Properties predicted by machine learning for known or invented materials.

Formula; Space group; System; Method; Position of filled surface states above the valence band edge [eV]
hexagonal Sr3MgNb2O9 (strontium magnesium niobate); P63/mmc, hexagonal; (10-10) face; ML-r²SCAN; 0.155
SbON; P21/c; (11-1) surface; ML-r²SCAN; 0.217
CsYb(BH4)4; Pmna; (001) surface; ML-r²SCAN; 0.122
triclinic Te3H14C15S9O4 (101) surface; P-1, triclinic; -; ML-r²SCAN; 0.165
monoclinic CaNiGe2O6 (010) surface; C2/c, monoclinic; -; ML-r²SCAN; 0.212
CaZnTi2O6; C2/c; (010) surface; ML-r²SCAN; 0.236
KBePO4; Pna21; (210) surface; ML-r²SCAN+U; 0.70
orthorhombic magnesium vanadium oxide (MgVO3); Cmcm, orthorhombic; (010) face; ML-r²SCAN+U; 0.392
InSb(As2O7)2; Pna21; (010) surface; ML-r²SCAN; 1.29
Sr3GdAlO6; R-3c; (11-20) surface; ML-r²SCAN+U; 0.171
orthorhombic potassium lithium vanadium oxide (K2LiVO4); Cmc21, orthorhombic; (110) face; ML-r²SCAN; 0.232
orthorhombic ZnP2O6 (zinc metaphosphate); Pbcn, orthorhombic; (110) face; ML-r²SCAN+U; 1.06